A P_S center in Cu2AlBS4 (I-4) was studied in ML-DD-RSH-CAM (remark: further charges may be stable), where its (0/-1) acceptor level above the valence band equals 1.7 eV.

Within ML-DD-RSH-CAM, a V_F center in CdF2 (P42/mnm) (remark: further charges may be stable) is found to have a (0/-1) acceptor level above the valence band of 7.6 eV.

Within ML-r2SCAN with HSE06 band edges, Mg on La's site in La3CdAlSe7 (P63) (remark: further charges may be stable) is found to have a (0/-1) acceptor level above the valence band of 0.5 eV.

Within ML-DD-RSH-CAM, S vacancy in Zn2B2S3O2 (Cmc21) (remark: further charges may be stable) is found to have a (0/-1) acceptor level above the valence band of 4.0 eV.